Surrogate-model predictions

| crystal | space group | case | method | remark | result |
|---|---|---|---|---|---|
| tetragonal GeO2 | - | (Al(Ge)–Ti(Ge)) defect complex | ML-HSE06 | shallow levels aren't counted | transition level ε(0/−1) measured from the VBM 0.28 eV |
| hexagonal GaN | - | (Ta(Ga)–Zr(Ga)) defect complex | ML-predicted HSE06 | shallow levels aren't counted | transition level ε(+2/+1) measured from the VBM 2.37 eV |
| sphalerite ZnSe | - | (Al(Zn)–Ga(Zn)) defect complex | surrogate HSE06 | shallow levels aren't counted | transition level ε(+2/0) measured from the VBM 2.05 eV |
| alpha-Al2O3 | - | (K(Al)–O(i)) defect complex | ML-estimated HSE06 | shallow levels aren't counted | transition level ε(−1/−2) measured from the VBM 2.57 eV |
| polar orthorhombic HfO2 | No. 29 | (Sc(Hf)–Fe(i)) defect complex | ML-HSE06 | shallow levels aren't counted | transition level ε(−1/−3) measured from the VBM 5.54 eV |
| wurtzite AlN | - | (Ga(N)–Ti(Al)) defect complex | ML-estimated HSE06 | shallow levels aren't counted | transition level ε(−1/−2) measured from the VBM 5.12 eV |
| rhombohedral perovskite LaAlO3 | - | (P(Al)–K(i)) defect complex | estimated HSE06 | shallow levels aren't counted | transition level ε(+1/0) measured from the VBM 5.11 eV |
| anatase TiO2 | - | (Mn(Ti)–Se(O)) defect complex | ML-estimated HSE06 | shallow levels aren't counted | transition level ε(+6/+5) measured from the VBM 1.24 eV |
| 4H-SiC | - | (Be(C)–O(C)) defect complex | ML-predicted HSE06 | shallow levels aren't counted | transition level ε(−1/−2) measured from the VBM 3 eV |
| diamond cubic Si | Fd-3m | Ag on Si's site next to As on Si's site | ML-predicted HSE06 | shallow levels aren't counted | transition level ε(0/−1) measured from the VBM 0.83 eV |
| C | No. 227 | (Ca(C)–Li(i)) defect complex | surrogate HSE06 | shallow levels aren't counted | transition level ε(0/−1) measured from the VBM 2.33 eV |
| zinc blende GaAs | No. 216 | (Nb(Ga)–Y(Ga)) defect complex | estimated HSE06 | shallow levels aren't counted | transition level ε(+2/+1) measured from the VBM 0.42 eV |
| h-BN | - | (Hf(B)–K(i)) defect complex | ML-estimated HSE06 | shallow levels aren't counted | transition level ε(+1/0) measured from the VBM 3.22 eV |
| zinc blende CdTe | - | (Ge(Cd)–P(Te)) defect complex | ML-predicted HSE06 | shallow levels aren't counted | transition level ε(+1/−1) measured from the VBM 1.15 eV |
| cubic Sc2O3 | Ia-3 | In on Sc's site next to interstitial H | estimated HSE06 | shallow levels aren't counted | transition level ε(+1/−1) measured from the VBM 3.77 eV |
| bixbyite In2O3 | - | (Te(O)–Na(i)) defect complex | ML-predicted HSE06 | shallow levels aren't counted | transition level ε(+7/+5) measured from the VBM 0.36 eV |
| B1 MgO | - | (As(O)–Ni(i)) defect complex | ML-predicted HSE06 | shallow levels aren't counted | transition level ε(+2/+1) measured from the VBM 2.11 eV |
| hexagonal La2O3 | No. 164 | (C(La)–C(i)) defect complex | surrogate HSE06 | shallow levels aren't counted | transition level ε(−1/−3) measured from the VBM 4.09 eV |
| cubic Y2O3 | Ia-3 | Te on O's site next to interstitial Cl | surrogate HSE06 | shallow levels aren't counted | transition level ε(0/−1) measured from the VBM 2.72 eV |
| HfZrO4 | Pc | Be on Hf's site next to Ga on Hf's site, an ordered alloy | ML-predicted HSE06 | shallow levels aren't counted | transition level ε(+1/0) measured from the VBM 0.89 eV |
| CuAu-type In0.5Ga0.5As | - | (Be(Ga)–Mg(In)) defect complex, an ordered alloy | surrogate HSE06 | shallow levels aren't counted | transition level ε(0/−2) measured from the VBM 0.13 eV |
| zinc-blende InP | F-43m | vacancy of In next to interstitial F | surrogate HSE06 | shallow levels aren't counted | transition level ε(−1/−2) measured from the VBM 0.89 eV |
| zinc blende GaSb | No. 216 | (Cl(Sb)–O(i)) defect complex | ML-HSE06 | shallow levels aren't counted | transition level ε(+2/0) measured from the VBM 0.35 eV |
| 2H-WSe2 | P63/mmc | Li on W's site next to a vacancy of Se | ML-estimated HSE06 | shallow levels aren't counted | transition level ε(−1/−2) measured from the VBM 1.03 eV |